Machine-learning estimates, not calculations

SiC (F-43m), interstitially diffusing Ni in charge state +1, 3C by surrogate r2SCAN => migration enthalpy 1.9 eV